# ML estimates (not simulated directly)

triclinic RbSb2H4C2Br9Cl2 (No. 2) by ML-r²SCAN+rVV10 -> effective hole mass along the crystallographic c axis 2.44 m₀
Ba3Mn3Al8 (Immm) by ML-DFT-r2SCAN -> interband imaginary permittivity ε″ at 0.5 eV 37.9
Sc4MgIr5 (P4/mmm) by ML-DFT-r2SCAN -> B/G 2.03
orthorhombic Nd5Al15Ir2Pt3 intermetallic (No. 31) by ML-DFT-r2SCAN -> elastic stiffness constant C66 71.7 GPa
monoclinic zinc titanium vanadium oxide Zn2Ti3VO8 (No. 12) by ML-r²SCAN+U and HSE06 -> lattice contribution to the static dielectric constant 11.0
NaLiTa2Se4 (P-3m1), Se on Li's site by ML-DFT-HSE06 (remark: further charges may be stable) -> (0/−) acceptor level below the conduction band 0.56 eV
orthorhombic SrAu5Ga2 intermetallic (No. 71) by ML-DFT-r2SCAN -> figure of merit ρλ along the optimal transport axis 12.5 ×10⁻¹⁶ Ω m²
fluorite-type DyH2(111)/hexagonal HfB2(10-11) interface by ML-r²SCAN+rVV10 -> ΔΦ (DyH2 relative to HfB2) -1.36 eV
orthorhombic titanium oxide Ti4O (No. 47) by ML-DFT-r2SCAN -> transverse contraction ratio 0.253
hexagonal zirconium zinc nitride Zr2ZnN (No. 194) by ML-DFT-r2SCAN -> Debye temperature TD 443 K
orthorhombic Ta4Nb3As3Ru2 (No. 65) by ML-DFT-r2SCAN -> density of states at the Fermi level 0.455 per eV per atom
Sr8Sn3Ge3O20 (P-1) by ML-DFT-r2SCAN -> polaron-renormalized electron effective mass 0.55 m₀
tetragonal MgTiIr2 intermetallic (No. 123) by ML-DFT-r2SCAN -> elastic stiffness constant C13 139 GPa
tetragonal C10H6CuN4NiO4 (No. 131) by ML-r²SCAN+rVV10 -> elastic stiffness constant C13 21 GPa
tetragonal LaPtRhSnGe (No. 99) by ML-DFT-r2SCAN -> plasma frequency along the direction where it is lowest 2.82 eV
orthorhombic Ca3B2As4 (No. 58) by ML-r²SCAN+rVV10 -> vibrational free energy at 298 K 0 meV per atom